Estimated by a model fitted to DFT

According to estimated hybrid DFT (HSE06), W diffusing interstitially in monoclinic HfO2 in P2_1/c (q = 0) has a migration barrier of 2.89 eV. According to surrogate DFT (r2SCAN), Hf diffusing interstitially in bixbyite Sc2O3 in Ia-3 (q = +2) has a migration barrier of 2.29 eV. At the ML-hybrid DFT (HSE06) level, Nb incorporated on the Ga sublattice next to a Ga vacancy in hexagonal GaN shows a binding energy of the complex for Fermi level at the conduction band minimum (positive means attraction) of 1.73 eV. According to ML-predicted hybrid DFT (HSE06), Mg incorporated on the Sn sublattice next to Zn incorporated on the Sn sublattice in cassiterite (SnO2) has a binding energy of the complex for (Mg_Sn-Zn_Sn)^3- formed from Mg_Sn^2- + Zn_Sn^- (positive means attraction) of -0.13 eV.